# ML estimates for materials that may not exist

Calculations on a SrVO<sub>3</sub>/c-BN(110) stack with ML-r2SCAN meta-GGA yield a specific interface energy γ<sub>i</sub> of 1.14 J/m^2.